Task: estimate the ML-BEEF-vdW, on RPBE's structures result for the Ta6Ga7Ir8W2 (10-12) surface [P6/mmm, No. 191].
Answer: ΔE_ads of O* (DFT, BEEF-vdW) -1.86 eV

Task: estimate the ML-HSE06 hybrid DFT result for a Se monovacancy (V_Se) in Ag2Al2Se3S [C2, No. 5] (remark: further charges may be stable).
Answer: ε(0/−) − Ev 2.10 eV

Q: What does ML-r2SCAN meta-GGA give for Sr5Mg6TiO13 [Cmc21]?
A: The bulk modulus K is 101 GPa.

Q: What does ML-r2SCAN+rVV10 give for amorphous Si65B24Zn8Ca3 oxide (remark: a learned potential made the glass)?
A: The formation energy E_f is -2.80 eV/atom.

Task: estimate the ML-r2SCAN meta-GGA result for the LaB12 (111) surface [Fm-3m, No. 225].
Answer: E_surf 2.83 J m-2

Q: What does ML-r2SCAN meta-GGA give for a neutral Th vacancy in Ba3Ca13Th4Si4Ni2 [Pmma] (Th-rich)?
A: The defect formation enthalpy ΔHf is 1.63 eV.

Q: What does ML-r2SCAN+rVV10 give for the Ba8NiRh2 (31-2) surface [C2/m, No. 12]?
A: The E_surf is 0.35 J m-2.

Q: What does an ML model of the study of a defect (r2SCAN, against HSE06's band edges) give for H at an interstitial site (H_i) in CaY2O4 [Fd-3m, No. 227] (remark: further charges may be stable)?
A: The defect formation energy at mid-gap under the most favorable growth conditions is 1.08 eV.

Task: estimate the ML-r2SCAN, with PBEsol's ε∞ result for RbBaLuSeO6 [F-43m, No. 216].
Answer: static dielectric constant κ 17.5

Q: What does ML-r2SCAN meta-GGA give for Ba2Ca2Y6Zn6S19 [C2/c, No. 15] (remark: without LO-TO splitting)?
A: The highest Γ-point phonon frequency is 371 cm-1.

Q: What does ML-r2SCAN+rVV10 with HSE06 band edges give for Re(0001) in contact with ZnF2(110)?
A: The n-type barrier height is 1.77 eV.

Q: What does ML-HSE06 + SOC give for the In0.25Al0.125Ga0.625As/GaP heterojunction, (110) orientation, at the in-plane lattice constant of GaP (remark: this method failed a lab check)?
A: The conduction band lineup (second layer measured from the first layer) is 0.51 eV.

Q: What does ML-r2SCAN meta-GGA give for the a-HfSiO4–crystalline BeHf interface (remark: a learned potential made the glass; this method failed a lab check)?
A: The effective work function of the metal on the dielectric is 3.87 eV.

Task: estimate the ML-r2SCAN+rVV10 result for the Rb4Au3Br (211) surface [Im-3m, No. 229].
Answer: E_vac − E_VBM 3.48 eV

Q: What does ML-r2SCAN+rVV10 give for Tl2OBrCl3 [Amm2, No. 38]?
A: The estimated VBM–CBM gap is 1.17 eV.

Q: What does ML-RPBE give for the (001) surface of TaVMo2 [Pmma]?
A: The S adsorption energy (RPBE) is -2.86 eV.